Ga3Cu3SiSe8 (P-4, No. 81) | ML-DFT-r2SCAN | highest longitudinal piezoelectric coefficient g: 7 mV m/N
ScCuLa2Se5 (Cmc2_1, No. 36) | ML-r2SCAN+rVV10 and r2SCAN | highest longitudinal piezoelectric coefficient g: 33 mV m/N
Eu7Br2F12 (P-6) | ML-r2SCAN and HSE06 | highest longitudinal piezoelectric coefficient g: 43 mV m/N
AgYSeS (P2_1, No. 4) | ML-DFT-r2SCAN | highest longitudinal piezoelectric coefficient g: 19 mV m/N
Mg4Se3O (R3m, No. 160) | ML-r2SCAN+rVV10 and r2SCAN | highest longitudinal piezoelectric coefficient g: 113 mV m/N
stannite-type MnCu2GeSe4 | ML-DFT-r2SCAN | highest longitudinal piezoelectric coefficient g: 7 mV m/N
Ta2Ca3Na2Se9 (R32, No. 155) | ML-DFT-r2SCAN | highest longitudinal piezoelectric coefficient g: 78 mV m/N
CdSrBaP2 (Cmc2_1, No. 36) | ML-r2SCAN+rVV10 and r2SCAN | highest longitudinal piezoelectric coefficient g: 134 mV m/N
K2Sr3Ta2O9 (R32) | ML-DFT-r2SCAN | highest longitudinal piezoelectric coefficient g: 19 mV m/N
MgZrSi2O7 (C2) | ML-DFT-r2SCAN | highest longitudinal piezoelectric coefficient g: 52 mV m/N
Ga4SnAs2Se (I-42m) | ML-r2SCAN+rVV10 and r2SCAN | highest longitudinal piezoelectric coefficient g: 25 mV m/N
HfSi2Se4 (I-4) | ML-DFT-r2SCAN | highest longitudinal piezoelectric coefficient g: 46 mV m/N